## Ni3Nb2S8 (Pbam, no. 55), W_{Nb} defect, in the growth that favours it most
ML-r2SCAN with HSE06 band edges results
remark: further charges may be stable
energy of defect formation with the Fermi level at the gap centre: 0.07 eV

## MgZrP4Zn2 (P4/mmm, no. 123)
ML-r²SCAN results
E_f: -0.49 eV per atom

## SrNa3Ba2Sb4 (P-4m2, no. 115)
ML-r2SCAN+rVV10 results
predicted energy gap: 0.00 eV

## Cu10V10AlCa2(111) surface (P1, no. 1)
ML-r²SCAN results
E_vac − EF: 3.59 eV

## Al0.3125Ga0.6875As/InAs0.9375Sb0.0625 interface, pseudomorphic on GaSb(001)
ML-HSE06+SOC results
remark: this method failed a lab check
VBM of Al0.3125Ga0.6875As relative to InAs0.9375Sb0.0625: 0.10 eV

## NiI2 (R-3m, no. 166), migration of the nickel interstitial, ion charge: 2, path: the easiest
ML-HSE06 on a learned potential's paths results
migration barrier: 0.96 eV

## InNi2Pt2 (P42/mnm, no. 136)
ML-r²SCAN results
E_f: -0.24 eV per atom

## As2Se2S (C2/m, no. 12)
ML-r2SCAN and r2SCAN+rVV10 results
optical permittivity ε_opt: 14.8

## Au4NiS3 (Pm, no. 6), sulfur diffusion via vacancies, path: the easiest
ML-r2SCAN+rVV10 on a learned potential's paths results
migration barrier: 1.13 eV

## Ba2BiCrO6 (Fm-3m)
ML-r2SCAN+U and HSE06 results
static dielectric constant: 41.4

## ScGaHgSe4S3 (P61)
ML-r2SCAN, quasi-harmonic to first order results
mean linear thermal expansion coefficient at room temperature from r2SCAN: 13.2 ×10⁻⁶ K⁻¹

## ZnCuAs2O7 (P21/c, no. 14)
ML-r2SCAN and HSE06 results
static dielectric constant: 8.2